Surrogate-model predictions

## hexagonal LaZn5 (11-21)/cubic Rh (100) junction
ML-estimated r2SCAN+rVV10 results
interface separation energy: 4.21 J/m²

## P63/mcm Ti5Si3(0001) on Fm-3m YH2(111)
ML-estimated r2SCAN+rVV10 results
interface separation energy: 2.01 J/m²

## tetragonal BaTe3 (001)/cubic SrTiO3 (100) junction
ML-estimated r2SCAN+rVV10 results
interface separation energy: 0.4 J/m²

## hexagonal Mo2GaC (0001)/tetragonal AgAlSe2 (103) junction
ML-estimated r2SCAN+rVV10 results
remark: this method failed a lab check: work of separation
interface separation energy: 2.64 J/m²

## CuZn(110) on KCl(001) (rock salt structure)
ML-estimated r2SCAN+rVV10 results
remark: this method failed a lab check: a work of adhesion's change between two substrates
work of interfacial separation per unit area: 0.33 J/m²

## hexagonal Ta2AlC (0001)/hexagonal CuI (10-10) junction
ML-estimated r2SCAN+rVV10 results
remark: this method failed a lab check: work of separation
interface separation energy: 1.68 J/m²

## monoclinic SrGa4O7 (100)/hexagonal WS2 (0001) junction
ML-estimated r2SCAN+rVV10 results
interface separation energy: 0.32 J/m²

## Pnnm NiSb2(110) on Fm-3m Co(100)
ML-estimated r2SCAN+rVV10 results
interface separation energy: 2.97 J/m²

## interface between Ir (111) and TaC (110)
ML-estimated r2SCAN+rVV10 results
remark: this method has passed no lab check, and failed one on pairs that react
work of interfacial separation per unit area: 5.15 J/m²

## Fm-3m MgO(100) on P-3m1 BaMg2P2(10-11)
ML-estimated r2SCAN+rVV10 results
interface separation energy: 0.5 J/m²

## Ag(001) on Li3PO4(010) (lithiophosphate structure)
ML-estimated r2SCAN+rVV10 results
remark: this method failed a lab check: a work of adhesion's change between two substrates
work of interfacial separation per unit area: 0.53 J/m²

## P213 CoSi(111) on P63mc CdBr2(0001)
ML-estimated r2SCAN+rVV10 results
remark: this method failed a lab check: work of separation
interface separation energy: 0.46 J/m²

## tetragonal Hf2Ge (211)/cubic NbRh3 (100) junction
ML-estimated r2SCAN+rVV10 results
interface separation energy: 4.82 J/m²

## cubic TbHg (111)/trigonal SrMg2Sb2 (0001) junction
ML-estimated r2SCAN+rVV10 results
remark: this method failed a lab check: work of separation
interface separation energy: 1.33 J/m²

## R-3m Ba3Nb2O8(01-12) on I4/mmm SnF4(001)
ML-estimated r2SCAN+rVV10 results
interface separation energy: 0.38 J/m²

## P63/mmc Ti2AlC(0001) on 6H SiC(10-10)
ML-estimated r2SCAN+rVV10 results
remark: this method failed a lab check: work of separation
interface separation energy: 4.8 J/m²